Learned estimates of DFT results for real and hypothetical materials (not calculations).

When Mg3Ga on amorphous ZrO2 is calculated with ML-r²SCAN (remark: a learned potential made the glass), the W$_{sep}$ (unrelaxed) is 1.96 J m-2.
We ran ML-r2SCAN+U on orthorhombic La$_{10}$Zn$_6$O$_{21}$ (space group Fmm2, orthorhombic) and found that its estimated VBM–CBM gap is 2.01 eV.
We ran an ML model of the study of a defect (r2SCAN, against HSE06's band edges) on H$_\text{i}$ in tetragonal Al$_2$AsP (space group P$\bar{4}$m2, tetragonal) (remark: further charges may be stable) and found that its ΔE$_f$ of the defect at midgap under optimal growth conditions for its formation is 1.87 eV.
When Bi$_\text{Ge}$ in tetragonal CuBiGeSe$_4$ (space group I$\bar{4}$, tetragonal) is calculated with ML-r2SCAN+rVV10 with HSE06 band edges (remark: further charges may be stable), the (0/−) thermodynamic transition level above the valence band edge is 0.48 eV.
When triclinic Au$_{16}$Ge$_7$O$_{20}$(MnO$_4$) (space group P1, triclinic) is calculated with ML-HSE06, the estimated VBM–CBM gap is 1.00 eV.
We ran ML-HSE06 + SOC on the InAlAs (75% In)/InAlP (87.5% In) interface, coherently strained to (001)-oriented InP (remark: this method failed a lab check) and found that its conduction band offset (In$_{0.875}$Al$_{0.125}$P relative to In$_{0.75}$Al$_{0.25}$As) is 0.28 eV.
We ran ML-r²SCAN on monoclinic Be$_8$Zn$_3$TiSe$_{12}$ (space group Cm, monoclinic) and found that its estimated VBM–CBM gap is 0.68 eV.
We ran ML-r²SCAN on monoclinic Mg$_2$Co$_2$In (space group P2$_1$/m, monoclinic) (remark: without LO-TO splitting) and found that its highest optical phonon frequency at Γ is 297 1/cm.
We ran ML-r²SCAN on non-crystalline Bi$_{22}$Ge$_{38}$Sb$_6$Se$_{34}$ (remark: a learned potential made the glass) and found that its static relative permittivity ε$_r$ is 29.2.
When the (110) surface plane of wurtzite-stannite Cu$_2$MgSiS$_4$ (from the bulk band edges) is calculated with ML-HSE06, the ionisation energy is 5.63 eV.
We ran ML-r2SCAN+rVV10 on monoclinic La$_6$NiSe$_5$ (space group C2/m, monoclinic) and found that its estimated VBM–CBM gap is 0.00 eV.
When a PrAlO$_3$ (11$\bar{2}$0) [R$\bar{3}$c]/GaAs (110) [F$\bar{4}$3m] heterostructure, coincidence cell 4 is calculated with ML-r2SCAN+rVV10 with HSE06 band edges (remark: 4f levels left out), the valence band offset (PrAlO$_3$ relative to GaAs) is -3.81 eV.
We ran ML-r2SCAN+rVV10 with HSE06 band edges on CoGe (001) [C2/m]/InP (100) [F$\bar{4}$3m], coincidence cell 2 (remark: this method failed a lab check) and found that its n-type Schottky barrier is 0.58 eV.
When monoclinic Tl$_4$As$_2$S$_5$ (space group Cm, monoclinic) is calculated with ML-HSE06+D3, the formation energy from the elements is -0.30 eV per atom.
When non-crystalline Bi$_{21}$Se$_{55}$Te$_{24}$ is calculated with ML-r2SCAN+rVV10 (remark: a learned potential made the glass), the energy of formation ΔE$_f$ is -0.10 eV per atom.
We ran ML-HSE06 on Ag6Ta4O13 (space group P4/mmm) and found that its estimated VBM–CBM gap is 2.13 eV.
When N$_\text{S}$ in monoclinic CdSb$_2$S$_4$ (space group C2/m, monoclinic) (in the growth that favours it most) is calculated with ML-r2SCAN with HSE06 band edges (remark: further charges may be stable), the formation energy for E$_F$ in the middle of the band gap is 2.35 eV.
When monoclinic MnAlCo (space group C2/m, monoclinic) is calculated with ML-r²SCAN, the formation energy from the elements is -0.31 eV per atom.
When monoclinic Sr$_8$Y$_{21}$Sc$_3$Ga$_8$S$_{24}$ (space group Cm, monoclinic) is calculated with ML-r²SCAN, the formation energy from the elements is -1.91 eV per atom.
We ran ML-r²SCAN on cubic MgZr$_2$S$_4$ (space group Pm$\bar{3}$m, cubic) and found that its bulk elastic modulus is 90 GPa.
When the ZnWO$_4$ (010) (wolframite structure)/Pd (001) interface is calculated with ML-r2SCAN+rVV10 (remark: this method failed a lab check), the reversible work per unit area to separate the interface into two free surfaces is 1.01 J m-2.
We ran ML-r²SCAN on crystalline Hf3Ba on amorphous Al2O3 (remark: a learned potential made the glass) and found that its W$_{sep}$ (unrelaxed) is 3.29 J m-2.
When the (001) surface of RuTeSe (space group P21/c) is calculated with ML-r2SCAN+rVV10, the surface energy γ is 1.17 J m-2.
When Pm-3m ScRh3(110) on P21/m ZrS3(001) is calculated with ML-r2SCAN+rVV10 with HSE06 band edges (remark: this method failed a lab check), the n-type Schottky barrier is 0.19 eV.